These calculated values have been blurred a little, so none is exact

{"compound": "B3 AlAs", "system": "Be_Al-C_As pair", "method": "approximate HSE06", "transition level above valence band (-1/-2) [eV]": 0.18}
{"compound": "ferroelectric orthorhombic HfO2", "system": "C_O-Ta_Hf complex", "method": "approximate HSE06", "remark": "the host may rearrange around C_O–Ta_Hf(+5); the host may rearrange around C_O(+4)", "binding energy associated with C_O(+4) + Ta_Hf(+1) → C_O–Ta_Hf(+5) [eV]": -0.11}
{"compound": "sinoite (Si2N2O)", "system": "complex of a hydrogen atom at an interstitial site and a hydrogen interstitial", "method": "approximate HSE06", "binding energy (positive if they attract) (H_i(+1) + H_i(+1) → H_i–H_i(+2)) [eV]": -0.5}
{"compound": "BeO", "system": "interstitial Ag atom with charge 0, wurtzite, unpaired electrons: 1", "method": "approximate HSE06", "activation energy for migration (within the (0 0 1) plane) [eV]": 1.82}
{"compound": "A-La2O3", "system": "nearest-neighbour configuration of the H_i defect and a single Zr atom replacing La", "method": "approximate HSE06", "fixed-charge binding energy for Zr_La(-1) + H_i(-1) → Zr_La–H_i(-2) [eV]": 0.05}
{"compound": "GeO2", "space_group": "P42/mnm", "system": "H in interstitial configuration [+1], rutile", "method": "approximate HSE06", "migration barrier (along [0 0 1]) [eV]": 0.53}
{"compound": "SiC", "space_group": "P63mc", "system": "Cl atom at an interstitial site in the -1 charge state, 4H", "method": "approximate r2SCAN", "rate-limiting migration barrier (within the (0 0 1) plane) [eV]": 1.21}
{"compound": "monoclinic ZrO2", "system": "nearest-neighbor pair of an oxygen vacancy and tantalum at a zirconium site", "method": "approximate HSE06", "binding energy (positive if they attract) (Fermi level at mid-gap) [eV]": -0.27}
{"compound": "sapphire (Al2O3)", "system": "C on O's site next to C on O's site", "method": "approximate HSE06", "remark": "C_O–C_O(+8) may not be converged; C_O–C_O(+6) may not be converged; the host may rearrange around C_O–C_O(+8); a level of C_O–C_O may be missing", "E(+8/+6) − E_VBM [eV]": -0.1}
{"compound": "wurtzite GaN", "system": "B_Ga-Fe_Ga pair", "method": "approximate HSE06", "reaction energy gain for B_Ga(0) + Fe_Ga(0) → B_Ga–Fe_Ga(0) [eV]": -0.02}
{"compound": "MgO", "system": "Cl on the O site paired with a O vacancy in charge state +1, rock-salt", "method": "approximate r2SCAN", "remark": "At the highest saddle the closed shell isn't the lowest electronic state", "hopping barrier for long-range diffusion (in all three dimensions) [eV]": 4.97}
{"compound": "HfZrO4", "space_group": "Pc", "system": "Mg at a Hf site next to Ti on the Hf site, an ordered alloy", "method": "approximate HSE06", "binding energy (positive if they attract) (Mg_Hf(-2) + Ti_Hf(-2) → Mg_Hf–Ti_Hf(-4)) [eV]": -0.38}
{"compound": "CaF2", "space_group": "Fm-3m", "system": "La on Ca's site next to a vacancy of Ca", "method": "approximate HSE06", "remark": "the host may rearrange around La_Ca–v_Ca(+2); a lower state of La_Ca–v_Ca(+2) may be missing; the host may rearrange around v_Ca(+1); a lower state of v_Ca(+1) may be missing", "energy lowering upon pairing, La_Ca(+1) + v_Ca(+1) → La_Ca–v_Ca(+2) [eV]": -0.26}
{"compound": "bulk 2H-WS2", "system": "N_S-V_W pair", "method": "approximate HSE06", "ε(-1/-2) referenced to the valence band edge [eV]": 0.87}
{"compound": "hafnon, HfSiO4", "system": "nearest-neighbor pair of the oxygen vacancy and phosphorus at a silicon site", "method": "approximate HSE06", "complex binding energy for total charge -1 [eV]": 1.2}
{"compound": "AlN", "system": "Ru interstitial with charge +1, wurtzite, unpaired electrons: 1", "method": "approximate r2SCAN", "remark": "r2SCAN's barrier changed by +0.38 eV from the smaller supercell to the larger, so it may not be converged in the cell's size; The lowest form's or the saddle's largest moves, in the smaller cell and then in HSE06, add up to over 0.8 Å, so HSE06's value is less sure", "activation energy for migration (within the (0 0 1) plane) [eV]": 1.25}
{"compound": "zinc-blende GaAs", "system": "complex of copper replacing a gallium atom and silicon substituting for gallium", "method": "approximate HSE06", "binding energy (positive if they attract) (Fermi level at the valence band's top) [eV]": 0.22}
{"compound": "Sc2O3", "system": "mobile interstitial Mn in the +3 charge state, bixbyite, unpaired electrons: 4", "method": "approximate r2SCAN", "migration enthalpy (in all three dimensions) [eV]": 1.05}
{"compound": "2H-WSe2", "space_group": "P63/mmc", "system": "complex of N in place of one Se atom and P on the Se site", "method": "approximate HSE06", "neutral-state association energy [eV]": -0.3}
{"compound": "diamond", "system": "Si on C's site next to interstitial H", "method": "approximate HSE06", "remark": "Si_C–H_i(0) is lower with its parts further apart", "energy of the +1/0 transition below the conduction band bottom [eV]": 3.42}
{"compound": "InGaZnO4", "space_group": "P2/m", "system": "first-neighbour pair formed by F substituting for O and the N_O substitutional defect, an ordered alloy", "method": "approximate HSE06", "transition level above valence band (+1/0) [eV]": 1.31}
{"compound": "rhombohedral LaAlO3", "system": "nearest-neighbor pair of a missing O atom and N at an O site", "method": "approximate HSE06", "0/-1 level relative to the VBM [eV]": 4.23}
{"compound": "c-In2O3", "system": "F on O's site next to a vacancy of O", "method": "approximate HSE06", "complex binding energy with E_F at the host's own trapped hole's level [eV]": -0.66}
{"compound": "c-BAs", "system": "As on B's site next to Si on B's site", "method": "approximate HSE06", "pair binding energy (As_B(0) + Si_B(+1) + e⁻ → As_B–Si_B(0)) [eV]": -0.17}